These calculated values have been blurred a little, so none is exact

We ran approximate HSE06 on diffusing Ta interstitials, q = +5 in hafnon, HfSiO4 and found that its energy barrier for diffusion (excluding formation) (along [0 0 1]) is 0.97 eV.

When aluminum substituting for silicon paired with an O_i interstitial in β-Si3N4 is calculated with approximate HSE06, the binding energy (positive if they attract) (Al_Si(-1) + O_i(0) → Al_Si–O_i(-1)) is 0.38 eV.

We ran approximate HSE06 on a Ga_Si substitution next to a Ge_Si substitution in α-quartz SiO2 (P3221) and found that its location of ε(+1/0) above the valence band edge is -0.38 eV.

We ran approximate HSE06 on a vacant oxygen site next to a V_O vacancy in HfO2 (Pca21) and found that its 0/-2 thermodynamic level (from VBM) is 4.34 eV.

When one In atom in place of a host Zn atom with the N-on-Se substitution as its nearest neighbour in cubic ZnSe is calculated with approximate HSE06, the neutral complex dissociation energy is 3.37 eV.

When the interstitial H atom carrying total charge -1 in tetragonal ZrO2 is calculated with approximate r2SCAN, the energy barrier for diffusion (excluding formation) (in all three dimensions) is 1.03 eV.

We ran approximate HSE06 on Mg at a Hf site next to an Y atom occupying a Zr site in HfZrO4 (Pc) (an ordered alloy) (remark: the host may rearrange around Mg_Hf–Y_Zr(0)) and found that its charge transition level (0/-1) below the conduction band minimum is 4.44 eV.

When W_i [0] in 4H-SiC is calculated with approximate r2SCAN, the hopping barrier for long-range diffusion (within the (0 0 1) plane) is 2.95 eV.

When the Zn_Ga-V_O complex in InGaZnO4 (P2/m) (an ordered alloy) is calculated with approximate HSE06, the pair binding energy (Zn_Ga(-1) + v_O(+2) → Zn_Ga–v_O(+1)) is 1.03 eV.

When Ca on Al's site next to Ge on Al's site in α-Al2O3 (R-3c) is calculated with approximate HSE06 (remark: some electrons of Ca_Al–Ge_Al(-3) may be the host's own), the charge-conserving binding energy for Ca_Al(-1) + Ge_Al(-2) → Ca_Al–Ge_Al(-3) is -0.65 eV.

We ran approximate r2SCAN on Au atom at an interstitial site [+1] in GaP (zinc-blende) and found that its rate-limiting migration barrier (in all three dimensions) is 0.2 eV.

We ran approximate HSE06 on the Mg_C-Mg_C complex in diamond and found that its association energy for Mg_C(-1) + Mg_C(-1) → Mg_C–Mg_C(-2) is 4.45 eV.

We ran approximate HSE06 on La on the Zr sublattice in the first coordination shell of Al at a site normally held by Si in zircon-type ZrSiO4 (remark: the host may rearrange around Al_Si–La_Zr(+1)) and found that its binding energy (positive if they attract) (Al_Si(+1) + La_Zr(0) → Al_Si–La_Zr(+1)) is 0.38 eV.

We ran approximate HSE06 on Zr on the Al site beside substitutional Hf on the Al sublattice in wurtzite AlN and found that its transition level above valence band (+2/+1) is 2.96 eV.

We ran approximate HSE06 on a nearest-neighbor pair of a vacant Ga site and Si in place of one In atom in CuAu-I ordered InGaAs2 (P-4m2) (an ordered alloy) (remark: Si_In–v_Ga(0) may not be converged; Si_In–v_Ga can rearrange into a lower defect; v_Ga can rearrange into a lower defect) and found that its fixed-charge binding energy for Si_In(+1) + v_Ga(-1) → Si_In–v_Ga(0) is 0.29 eV.

When a nearest-neighbor pair of a vacant O site and substitutional Mg on the In sublattice in bixbyite In2O3 (Ia-3) is calculated with approximate HSE06, the position of the +2/+1 level above the VBM is 0.19 eV.

We ran approximate HSE06 on substitutional Zn on the Ga sublattice beside a Si atom occupying a Sb site in cubic GaSb and found that its binding energy of the neutral pair is -0.78 eV.

We ran approximate HSE06 on Sn at a site normally held by Si next to an interstitial Si atom in silicon and found that its binding energy of the 0 complex is -0.09 eV.

When a complex of a nitrogen atom occupying a sulfur site and niobium in place of one tungsten atom in bulk 2H-WS2 is calculated with approximate HSE06, the binding energy (positive if they attract) (N_S(0) + Nb_W(-1) + h⁺ → N_S–Nb_W(0)) is -0.24 eV.

When vacancy-mediated Ni_Zr (V_Zr partner) in rock-salt ZrN is calculated with approximate r2SCAN, the migration energy (in all three dimensions) is 2.55 eV.

We ran approximate r2SCAN on the +1 state of the Ag interstitial in Y2O3 (Ia-3) (bixbyite) and found that its energy barrier for diffusion (excluding formation) (in all three dimensions) is 0.28 eV.

When Mg on Zn's site next to interstitial H in wurtzite ZnO is calculated with approximate HSE06, the binding energy (positive if they attract) (between neutral defects) is 0.15 eV.

When Mg on the Ta site paired with a Ta vacancy in TaN (P-6m2) (WC-type) is calculated with approximate r2SCAN, the hopping barrier for long-range diffusion (within the (0 0 1) plane) is 3.51 eV.

We ran approximate HSE06 on La in place of one Sr atom next to a missing Ti atom in tetragonal SrTiO3 (remark: sensitive to the host's soft mode; the perfect host can distort, which the reference lacks; La_Sr–v_Ti can rearrange into a lower defect; v_Ti can rearrange into a lower defect) and found that its fixed-charge binding energy for La_Sr(+1) + v_Ti(-4) → La_Sr–v_Ti(-3) is -0.35 eV.

We ran approximate HSE06 on Li in place of one Ga atom in β-Ga2O3 and found that its -1/-2 ionization level above the VBM is 2.11 eV.

When substitutional Sc on the Ce site adjacent to a single O vacancy in ceria (CeO2) is calculated with approximate HSE06 (remark: a lower state of Sc_Ce–v_O(0) may be missing; a lower state of v_O(+1) may be missing), the binding energy (positive if they attract) (Sc_Ce(-1) + v_O(+1) → Sc_Ce–v_O(0)) is 0.3 eV.

We ran approximate HSE06 on germanium in place of one lanthanum atom paired with a hydrogen interstitial in A-type La2O3 (remark: some electrons of Ge_La–H_i(-3) may be the host's own; the host may rearrange around Ge_La–H_i(-3)) and found that its binding energy for E_F pinned at the conduction band's bottom is -1.32 eV.

When a complex of substitutional phosphorus on the germanium sublattice and substitutional phosphorus on the germanium sublattice in germanium is calculated with approximate HSE06, the binding energy (positive if they attract) (between neutral defects) is -0.14 eV.

We ran approximate r2SCAN on the Ni_Cu–V_Cu complex in fcc Cu and found that its migration barrier (in all three dimensions) is 1.68 eV.

We ran approximate HSE06 on the first-neighbour pair formed by Al on the Ga sublattice and As on the N sublattice in wurtzite GaN (P63mc) and found that its distance of the +1/0 level below the conduction band is 3.13 eV.

We ran approximate r2SCAN on mobile interstitial Au carrying total charge -1 in ZnTe (F-43m) (zinc-blende) and found that its kinetic barrier to long-range diffusion (in all three dimensions) is 0.29 eV.

When Hf on the Al sublattice and an empty O lattice site on neighbouring sites in rhombohedral LaAlO3 is calculated with approximate HSE06, the fixed-charge binding energy for Hf_Al(+1) + v_O(0) + 2 e⁻ → Hf_Al–v_O(-1) is 0.72 eV.